ML-HSE06 + SOC predicts that GaSb/GaAs0.0625Sb0.9375, strained to GaP (110) has a predicted bandgap of GaSb of 0.243 eV. ML-HSE06 + SOC predicts that In0.25Al0.6875Ga0.0625N/Al0.875Ga0.125N on GaN(0001) has a predicted bandgap of In0.25Al0.6875Ga0.0625N of 3.43 eV. ML-HSE06 + SOC predicts that Hg0.25Cd0.75S0.0625Te0.9375/Hg0.125Cd0.875Te, strained to CdTe (110) has a predicted bandgap of Hg0.25Cd0.75S0.0625Te0.9375 of 0.70 eV. ML-HSE06 + SOC gives In0.9375Ga0.0625As/InP, strained to In0.25Ga0.75As (001) a predicted bandgap of In0.9375Ga0.0625As of 0.344 eV. ML-HSE06 + SOC gives In0.4375Ga0.5625As/CdS, strained to GaSb (001) a predicted bandgap of In0.4375Ga0.5625As of 0.282 eV. ML-HSE06 + SOC predicts that MgS/In0.25Al0.75As0.1875Sb0.8125, strained to InP (001) has a predicted bandgap of MgS of 3.87 eV. ML-HSE06 + SOC predicts that GaP/Cd0.25Mg0.75S, strained to GaAs (110) has a predicted bandgap of GaP of 1.71 eV. ML-HSE06 + SOC gives In0.5Ga0.5Sb/In0.375Al0.625As0.875Sb0.125 on GaSb(001) a predicted bandgap of In0.5Ga0.5Sb of 0.316 eV. ML-HSE06 + SOC gives In0.75Ga0.25As0.625P0.375/GaAs, strained to Ge (110) a predicted bandgap of In0.75Ga0.25As0.625P0.375 of 0.87 eV. ML-HSE06 + SOC gives Ge/Al0.375Ga0.625As, strained to GaAs (001) a predicted bandgap of Ge of 0.72 eV. ML-HSE06 + SOC gives Al0.25Ga0.75Sb/In0.25Al0.375Ga0.375As0.25Sb0.75, strained to In0.75Al0.25As (001) a predicted bandgap of Al0.25Ga0.75Sb of 0.90 eV. ML-HSE06 + SOC gives MgS/Cd0.0625Mg0.9375S, strained to GaAs0.5625P0.4375 (001) a predicted bandgap of MgS of 4.50 eV. ML-HSE06 + SOC predicts that In0.25Al0.75As/Si0.875Ge0.125, strained to GaAs (110) has a predicted bandgap of In0.25Al0.75As of 1.55 eV. ML-HSE06 + SOC gives Zn0.5Cd0.5S/Ge, strained to AlAs (001) a predicted bandgap of Zn0.5Cd0.5S of 2.51 eV. ML-HSE06 + SOC predicts that InP/In0.875Ga0.125As on In0.125Al0.875Sb(001) has a predicted bandgap of InP of 0.64 eV. ML-HSE06 + SOC gives MgS0.3125Te0.6875/Zn0.3125Mg0.6875Te on GaSb(001) a predicted bandgap of MgS0.3125Te0.6875 of 2.66 eV. ML-HSE06 + SOC predicts that Hg0.4375Zn0.4375Cd0.125Te/Hg0.5625Cd0.4375Te on CdTe(001) has a predicted bandgap of Hg0.4375Zn0.4375Cd0.125Te of 0.542 eV. ML-HSE06 + SOC predicts that Si0.6875Ge0.3125/Si0.625Ge0.375 on Si0.5Ge0.5(001) has a predicted bandgap of Si0.6875Ge0.3125 of 0.91 eV. ML-HSE06 + SOC gives Al0.625Ga0.375As/Al0.625Ga0.375As0.25Sb0.75, strained to In0.875Al0.125As (001) a predicted bandgap of Al0.625Ga0.375As of 1.03 eV. ML-HSE06 + SOC gives In0.375Al0.1875Ga0.4375As/MgS0.0625Se0.9375 on InP(001) a predicted bandgap of In0.375Al0.1875Ga0.4375As of 0.94 eV. ML-HSE06 + SOC predicts that In0.75Ga0.25P/In0.875Al0.125As, strained to InP (001) has a predicted bandgap of In0.75Ga0.25P of 1.35 eV. ML-HSE06 + SOC gives Si0.15625Ge0.84375/Si0.8125Ge0.1875 on Ge(001) a predicted bandgap of Si0.15625Ge0.84375 of 0.83 eV. ML-HSE06 + SOC predicts that InAs/MgSe0.9375Te0.0625, strained to GaAs (001) has a predicted bandgap of InAs of 0.354 eV. ML-HSE06 + SOC predicts that In0.125Ga0.875As/MgS0.75Te0.25, strained to GaAs (001) has a predicted bandgap of In0.125Ga0.875As of 1.09 eV.